formula & space group & case & functional & γ$_{surf}$ [J/m2] \\
\hline
TiEu7 & I4/mmm & (103) surface & ML-DFT (PBEsol) & 0.64 \\
Ba7H12I2 & P-6 & (12-30) surface & ML-DFT (r2SCAN) & 0.44 \\